Source of all values: a machine-learned model estimating the named method's output, not calculations or measurements. Some random noise has been added.

We consider an overlayer of Sn(100) on wurtzite-type GaN(10-10) with F at 1/2 monolayer coverage at the buried interface (remark: not checked against measurements), for which the ML-predicted r2SCAN relaxed work of separation (cost per unit area of detaching the film, with the impurity on the more favourable face) is 1.4 J/m2.
Checked the ML-predicted r2SCAN segregation energy (dopant energy at the best interface site minus that inside the semiconductor) for a single N atom replacing Si where TiPt3 meets Si(110) (remark: an idealized interface) and got about -2.5 eV.
The ML-predicted r2SCAN value of the dopant segregation energy for amorphous Zr0.8Sc0.2O1.9 on Ge(001) with substitutional Sb on the Ge site at the interface (remark: an idealized interface; a learned potential made the glass) is -0.55 eV.
The entry for Ru(0001) on C-ended tungsten carbide-type WC(0001) with an amount of H equivalent to 1/3 ML trapped beneath the film (remark: not checked against measurements) records the ML-predicted r2SCAN relaxed work of separation (cost per unit area of detaching the film, with the impurity on the more favourable face) as 3.75 J/m².
In the case of the 1NN complex of an extra N atom between lattice sites with O on the Si sublattice in SiGe, ordered as zinc blende (the real alloy is random), the neutral-pair binding energy from ML-predicted HSE06 is 1.57 eV.
System: a single S atom replacing Si at the interface that Si(001) forms with Y5Ge3 (remark: an idealized interface); functional: ML-predicted r2SCAN; interfacial segregation energy: about -3.4 eV.
